Estimates, from a fitted model

# ML-estimated incompressibility [GPa]; ML-estimated atomic volume [Å³ per atom]; ML-estimated heat of formation [eV/atom]; ML-estimated Young modulus [GPa]; ML-estimated highest optical phonon frequency [THz]
Ca0.94Sm0.06 is 18.6, 43.8, -0.03, 20.8, 5.25
InZrTiN is 158, 15.64, -1.16, 210, 15.6
Ga4SiC4 is 155, 12.40, 0.07, 240, 26.0
Sr13Se3S10 is 53, 27.9, -2.44, 82, 6.46
CoH2WO5 is 73, 10.32, -1.62, 86, 69.6
Co6.32Cu0.8Mo0.616W0.264 is 201, 11.50, 0.05, 238, 8.61
LiI0.99F0.01 is 20.1, 27.0, -1.42, 29.2, 4.47
Rh0.3Ir0.7Te1.63 is 84, 22.6, -0.33, 103, 6.32